Surrogate-model predictions (not calculations)

ML-r2SCAN+rVV10 run on C14H16N2OS (P21) finished: ΔEf = -0.09 eV/atom
ML-r2SCAN with HSE06 band edges run on SnCdCu2Se2S2 (Fmm2, #42), In-for-Cd substitution, under the most favorable growth conditions for the defect (remark: further charges may be stable) finished: defect formation enthalpy with the Fermi energy at midgap = 0.12 eV
ML-r2SCAN+rVV10 run on Ir3NiLa6 (P2_1/m, #11), neutral Ni-site vacancy, Ni-rich regime finished: energy of formation = 0.67 eV
ML-r2SCAN meta-GGA run on CuNb2BSe6O (Pmna, #53) finished: CBM effective mass = 1.37 m0
ML-r2SCAN meta-GGA run on Rh, isolated As impurity finished: solution energy relative to the elemental solute = -0.21 eV
ML-r2SCAN meta-GGA run on Sc2Si5Pt3Au (P2_1/m, #11) finished: Drude plasma energy ħΩ_p = 3.46 eV
ML-r2SCAN+rVV10 run on potassium hexachloropalladate(IV) (111)/hexagonal cadmium selenide (11-20) interface (remark: this method failed a lab check) finished: work of separation = 0.29 J m⁻²
ML-r2SCAN meta-GGA run on Ti3Zr/a-SiO2 gate stack (remark: a learned potential made the glass) finished: unrelaxed interfacial separation energy per unit area = 3.45 J m⁻²